Surrogate-model predictions

1. orthorhombic strontium zirconate (001) covered by tetragonal zinc tin arsenide (110): ML-estimated r2SCAN+rVV10 ideal work of separation (W<sub>sep</sub>) 1.1 J/m^2